According to ML-DFT-r2SCAN, Pd$_{3}$Sb$_{2}$In$_{2}$ in C2/m has a hyperbolic bandwidth of 0.000 eV.

According to ML-DFT-r2SCAN, Ba3SrFe4S12 in Pnma has a saturation magnetization of 0.003 T.

At the ML-DFT-r2SCAN level, Rh$_{8}$Ge$_{2}$P in C2/m shows an absorptive part of the interband relative permittivity at 5 eV of 7.46.

According to ML-r²SCAN+rVV10, TiSi(001) with a Hf$_{5}$Ge$_{3}$(0001) overlayer has a smallest cross-interface atomic separation of 2.51 Å.

At the ML-DFT-r2SCAN level, Ru$_{2}$VW$_{3}$ in Cmmm shows a B of 299 GPa.

According to ML-r²SCAN+rVV10, GaSiTe$_{4}$ in I$\bar{4}$ has a reflectivity for light of wavelength 550 nm of 26.8 %.

At the ML-DFT-r2SCAN level, Pt$_{3}$InB$_{2}$ in C2/m shows an avg. Im ε$_{inter}$ for λ from 800 to 2500 nm of 32.8.

According to ML-DFT-r2SCAN, Ba2SrSn3N6 in P21 has an absolute infrared intensity of the most intense band of 1707 km/mol.

At the ML-r²SCAN+rVV10 with HSE06 band edges level, GdGaO$_{3}$(110)/Ge(100) (remark: 4f levels left out) shows a conduction band offset (GdGaO$_{3}$ relative to Ge) of 1.16 eV.

According to ML-r²SCAN shifted to the HSE06 gap, KSb(AsO4)2 in R-3 has a photon energy at which the direct absorption coefficient reaches 1 μm⁻¹ of 5.01 eV.

According to ML-DFT-r2SCAN, Ga$_{4}$InRh$_{3}$La$_{2}$ in P$\bar{4}$m2 has a ρ$_{0λ}$ product of 14.2 ×10⁻¹⁶ Ω m².

At the ML-r²SCAN+rVV10 and r²SCAN level, C$_{5}$H$_{8}$LiPO$_{4}$ in P1 shows a max. longitudinal piezo coefficient d of 10.1 pC/N.